Compound, Symmetry, Functional, Maximum longitudinal piezoelectric voltage coefficient g_33* [mV m/N]
CdGa2Te2Se2, C2, ML-r²SCAN+rVV10 and r²SCAN, 32
Cu4MnIn2S7, C2, ML-r²SCAN and PBEsol+U, 25
YCuHgAs2, #156, ML-r2SCAN meta-GGA, 55
K2CdSnS4, Pmn21, ML-r2SCAN meta-GGA, 159
CuUO3, #161, ML-r²SCAN+U and HSE06, 106
Co2P3O8, #1, ML-r²SCAN+U and HSE06, 80
Li2TaAlO6, P4mm, ML-r2SCAN meta-GGA, 79
Ag3Sn2Si3As6, #217, ML-r2SCAN meta-GGA, 2
Ba2ZnTe2F2, #115, ML-r²SCAN+rVV10 and r²SCAN, 7
Ga2SnS, I-42d, ML-r2SCAN meta-GGA, 42
Ag2O3, #43, ML-r2SCAN meta-GGA, 33
RaGeS2, #6, ML-r2SCAN meta-GGA, 52